Within ML-r²SCAN, CaMnH9 (space group Cmcm) is found to have a highest polar LO phonon frequency of 2231 1/cm.
CoTeO4 (space group Cmcm) was studied in ML-r2SCAN+U and HSE06, where its highest polar LO phonon frequency equals 835 1/cm.
Na5Ti6InTe2O22 (space group P-1) was studied in ML-r²SCAN, where its highest polar LO phonon frequency equals 867 1/cm.
Within ML-r2SCAN and HSE06, Ba4La2RuSbO12 (space group C2/m) is found to have a highest polar LO phonon frequency of 721 1/cm.
Within ML-r2SCAN+U and PBEsol+U, ordered Sr2.25Ca0.75Sc2TiO9 (space group Cm) is found to have a highest polar LO phonon frequency of 832 1/cm.
orthorhombic perovskite CsSrCl3 was studied in ML-r2SCAN and r2SCAN+rVV10, where its highest polar LO phonon frequency equals 260 1/cm.
Within ML-r2SCAN+U and HSE06, LaCr3(BO3)4 (space group R32) is found to have a highest polar LO phonon frequency of 1437 1/cm.
Within ML-r²SCAN, ordered Ca2Al1.75In0.25Ge2Te (space group P-1) is found to have a highest polar LO phonon frequency of 358 1/cm.
Al2Zn2CdAs2S10 (space group Cc) was studied in ML-r2SCAN and r2SCAN+rVV10, where its highest polar LO phonon frequency equals 515 1/cm.
SrZr(BO3)2 (space group R-3) was studied in ML-r²SCAN, where its highest polar LO phonon frequency equals 1373 1/cm.
Within ML-r²SCAN, KHP3O2 (space group P21/c) is found to have a highest polar LO phonon frequency of 2433 1/cm.
Within ML-r²SCAN, Hf3SiGe4O16 (space group C2) is found to have a highest polar LO phonon frequency of 997 1/cm.
Within ML-r2SCAN and r2SCAN+rVV10, Be(SeH)2 (space group P-3m1) is found to have a highest polar LO phonon frequency of 2577 1/cm.
CaBPO5 (space group P3_121) was studied in ML-r²SCAN, where its highest polar LO phonon frequency equals 1279 1/cm.
Within ML-r2SCAN+U and HSE06, Mg3V2O5 (space group Immm) is found to have a highest polar LO phonon frequency of 698 1/cm.
Within ML-r²SCAN, MgGaAsS (space group R3m) is found to have a highest polar LO phonon frequency of 395 1/cm.